Surrogate-model predictions

A pair made of the vanadium interstitial and the Li interstitial in baddeleyite (ZrO2) was studied in surrogate hybrid DFT (HSE06), where its pair binding energy (Li_i (q = 0) + vanadium_i (q = -1) ⇌ (Li_i–vanadium_i) (q = -1), > 0 is attractive) equals 0.65 eV. A pair made of a missing Hf atom and substitutional La on the Hf site in monoclinic HfO2 (space group P21/c) was studied in surrogate hybrid DFT (HSE06), where its pair binding energy (La_Hf (q = -1) + v_Hf (q = +1) ⇌ (La_Hf–v_Hf) (q = 0), > 0 is attractive) equals 1.34 eV. Within ML-estimated hybrid DFT (HSE06), a pair made of substitutional N on the Si site and substitutional La on the C site in 4H-SiC (space group P63mc) is found to have a pair binding energy (Fermi energy at the valence band edge, > 0 is attractive) of 1.15 eV. Within ML-hybrid DFT (HSE06), a pair made of substitutional Y on the Ga site and substitutional Y on the Ga site in GaN is found to have a pair binding energy (Y_Ga (q = 0) + Y_Ga (q = 0) ⇌ (Y_Ga–Y_Ga) (q = 0), > 0 is attractive) of -0.11 eV.